ML estimates (not simulated directly)

ML-r²SCAN run on EuBrF (P4/nmm) finished: shear modulus = 25 GPa
ML-r2SCAN with HSE06's shift run on amorphous Se62Zr32Hf6 oxide (remark: a learned potential made the glass; this method failed a lab check) finished: predicted Tauc band gap = 4.7 eV
ML-r²SCAN run on Zr3Fe/O-terminated diamond (100) interface finished: interface energy = -5.7 J m-2
ML-r²SCAN run on Ag3 Cu1 Sr2 (Fmmm) finished: ΔEf = -0.2 eV per atom
ML-r2SCAN+U run on manganese hexafluorozirconate (P21/c) finished: electron effective mass m* = 13 m0
ML-r²SCAN run on (01-12) Ba2 O6 Pr1 Sb1 surface (R32) (remark: 4f levels left out) finished: ionisation energy = 4.2 eV
ML-r²SCAN run on Ca1 Li1 Mo1 O12 V3 (C2/m) finished: ion-clamped dielectric constant (r²SCAN) = 3.8
ML-r²SCAN run on largely disordered La3Cr/a-HfO2 (remark: a learned potential made the glass) finished: work of separation with slabs frozen at the interface geometry = 3.5 J m-2
ML-r²SCAN run on Ba2 Ge3 O18 Sr1 Te3 (P-1) finished: bulk modulus K = 86 GPa
ML-r2SCAN+rVV10 run on amorphous Hf78Si18Sc4 oxide (remark: a learned potential made the glass) finished: modulus of elasticity in tension = 132 GPa
ML-r²SCAN run on (101) Ir1 Zr2 surface (I4/mcm) finished: electron work function = 3.6 eV
ML-r²SCAN run on WIr/AlSb (001) interface finished: interface energy = 0.7 J m-2
ML-HSE06 run on K2Ta3O5Cl7 (C2/c), (100) surface, from the bulk band edges finished: ionisation energy = 7.9 eV
ML-r²SCAN run on amorphous Ge37Se35Te28 (remark: a learned potential made the glass) finished: static dielectric constant ε0 = 16
an ML model of the study of a defect (r2SCAN, against HSE06's band edges) run on Bi3 Nb1 O7 (C2221), interstitial nickel atom (remark: further charges may be stable) finished: defect formation energy for a midgap Fermi level, minimized over the allowed atomic chemical potentials = 1.0 eV
ML-r²SCAN run on Cs1 In1 Rb2 Te4 (Pmmm) finished: average LTC at 300 K excluding isotope scattering, from r2SCAN Boltzmann transport calculations = 0.3 W/m·K
ML-r2SCAN+rVV10 run on a-(ZnO)0.605(Al2O3)0.185(ZrO2)0.16(P2O5)0.049 (remark: a learned potential made the glass) finished: mass density ρm = 4.5 g/cc
ML-r2SCAN+rVV10 with HSE06 band edges run on 1L PdSe2 on an As (0001) electrode (remark: this method failed a lab check) finished: barrier height ΦBn = 0.9 eV
ML-HSE06 run on N24 Nb1 Ta7 Zn16 (Pm) finished: predicted E_gap = 3.5 eV
ML-r2SCAN+rVV10 run on amorphous B43C27Si30 at 1.436 g/cm³ (remark: a learned potential made the glass) finished: modulus of elasticity in tension = 77 GPa
ML-r2SCAN+rVV10 run on Bi1 Ca1 Sc1 Se4 (P2/m) finished: ΔEf = -1.5 eV per atom
ML-r²SCAN run on Sr2PtZn6 (P-3m1), neutral Zn vacancy, Zn-rich finished: formation enthalpy = 0.5 eV
ML-r2SCAN+rVV10 run on FeCo (110) on Bi2OS2 (001) (remark: this method failed a lab check) finished: ideal work of separation = 1.9 J m-2
ML-r2SCAN+rVV10 run on Ba1 Pd3 Sr2 V4 (P-4m2) finished: shear modulus = 19 GPa
ML-r2SCAN+U run on NbTe2P4 (Pmn21) (remark: without LO-TO splitting) finished: top zone-centre optical mode = 448 cm^-1
ML-r²SCAN run on amorphous W76Ba16P8 (remark: a learned potential made the glass) finished: ΔEf = 0.4 eV per atom
ML-r2SCAN+rVV10 run on S4 Sr3 Y1 (P2/c) finished: ωp = 3.2 eV
ML-r²SCAN run on Au1 Cu1 Ir1 Ni2 Pt1 Ta2 (Imm2) finished: ΔEf = -0.4 eV per atom
ML-r2SCAN with HSE06 band edges run on ZrPd3 on c-BN(001) (remark: this method failed a lab check) finished: barrier height ΦBn = 3.4 eV
ML-r2SCAN+U run on Nb2 O9 Si4 (Pbcm) finished: shear modulus = 54 GPa
ML-r2SCANh run on Li2 N2 Si1 (P21/c) finished: predicted E_gap = 5.1 eV
ML-r²SCAN run on (311) Hg1 Nb1 O6 Ra2 surface (Fm-3m) finished: specific surface energy = 0.7 J m-2